Estimated by a model fitted to DFT

[surrogate HSE06] α-GaN, sulfur substituting for nitrogen next to a Cl_i interstitial (remark: shallow levels aren't counted): position of the +1/0 level above the VBM = 1.96 eV
[ML-predicted HSE06] monoclinic HfO2 (P21/c), nearest-neighbor pair of a Ta_Hf substitution and Sc on the Hf site (remark: shallow levels aren't counted): transition level above valence band (0/-1) = 4.79 eV
[ML-HSE06] α-Al2O3 (R-3c), Be on Al's site next to Hf on Al's site (remark: shallow levels aren't counted): transition level above valence band (0/-1) = 7.21 eV
[ML-HSE06] zinc-blende GaAs, complex of Zr replacing a Ga atom and a N_i interstitial (remark: shallow levels aren't counted): +1/0 level relative to the VBM = 0.21 eV
[estimated HSE06] 4H-SiC, Sn-on-C substitution immediately neighbouring Bi at a site normally held by Si (remark: shallow levels aren't counted): ε(+1/-1) − E_V = 2.36 eV
[estimated HSE06] HfZrO4 (Pc), complex of Si at a site normally held by Zr and Mg occupying one Hf site at nearest-neighbour separation, an ordered alloy (remark: shallow levels aren't counted): position of the -2/-4 level above the VBM = 5.36 eV
[ML-HSE06] monoclinic Ga2O3, Sc-on-Ga substitution immediately neighbouring a vacant Ga site (remark: shallow levels aren't counted): -1/-2 thermodynamic level (from VBM) = 2 eV
[ML-estimated HSE06] rock-salt MgO, substitutional As on the Mg site adjacent to the N-on-O substitution (remark: shallow levels aren't counted): +2/+1 level relative to the VBM = 2.6 eV